Estimated by a model fitted to DFT

{"formula": "α-quartz silicon dioxide", "sg": "#154", "case": "S interstitial migration, q = +2", "xc": "ML-estimated HSE06 hybrid DFT", "migration barrier [eV]": 0.96}
{"formula": "bixbyite indium(III) oxide", "sg": "#206", "case": "O–F complex (O_i–F_i)", "xc": "ML-estimated HSE06 hybrid DFT", "binding energy (positive if they attract) (Fermi level at the host's own trapped hole's level) [eV]": 0.09}
{"formula": "cubic gallium(III) phosphide", "case": "O–Zn complex (O_i–Zn_Ga)", "xc": "ML-estimated HSE06 hybrid DFT", "binding energy (positive if they attract) (Zn_Ga(-1) + O_i(0) → Zn_Ga–O_i(-1)) [eV]": 0.03}
{"formula": "hexagonal gallium(III) nitride", "case": "Ge–Ca complex (Ge_Ga–Ca_Ga)", "xc": "surrogate HSE06 hybrid DFT", "binding energy (positive if they attract) (between neutral defects) [eV]": 3.27}
{"formula": "zinc-blende GaAs", "sg": "F-43m", "case": "Sc on Ga's site next to Si on As's site", "xc": "surrogate HSE06 hybrid DFT", "binding energy (positive if they attract) (Fermi level at the conduction band's bottom) [eV]": -0.11}
{"formula": "monoclinic HfO2", "sg": "P21/c", "case": "Se on O's site next to Y on Hf's site", "xc": "estimated HSE06 hybrid DFT", "binding energy (positive if they attract) (Fermi level at the conduction band's bottom) [eV]": 0.14}
{"formula": "diamond cubic Si", "sg": "Fd-3m", "case": "Co on Si's site next to N on Si's site", "xc": "ML-estimated HSE06 hybrid DFT", "binding energy (positive if they attract) (between neutral defects) [eV]": 1.51}
{"formula": "CdTe", "sg": "F-43m", "case": "Cu migration by the interstitial mechanism, zinc-blende, charge +2", "xc": "surrogate HSE06 hybrid DFT", "migration barrier [eV]": 0.43}
{"formula": "hafnon (hafnium orthosilicate)", "case": "F–P complex (F_i–P_Si)", "xc": "surrogate HSE06 hybrid DFT", "binding energy (positive if they attract) (Fermi level at the valence band's top) [eV]": -0.5}
{"formula": "HZO", "sg": "#7", "case": "H–Cu complex (H_i–Cu_Zr), ordered alloy structure", "xc": "surrogate HSE06 hybrid DFT", "remark": "shallow levels aren't counted", "transition level above valence band (-2/-4) [eV]": 4.64}
{"formula": "3C-silicon carbide", "sg": "#216", "case": "vacancy-mediated vanadium diffusion on the C sublattice, q = -1", "xc": "estimated r2SCAN meta-GGA", "migration barrier [eV]": 4.33}
{"formula": "diamond-cubic germanium", "sg": "#227", "case": "diffusion of the Se_Ge-Vac_Ge complex, q = +2", "xc": "surrogate HSE06 hybrid DFT", "migration barrier [eV]": 1.57}